Surrogate-model predictions

## gallium phosphide (GaP), zirconium–oxygen complex (Zr$_{\mathrm{Ga}}$–O$_{\mathrm{P}}$)
ML-predicted HSE06 hybrid DFT results
remark: shallow levels aren't counted
(+2/0) level's depth below the conduction band minimum: 1.45 eV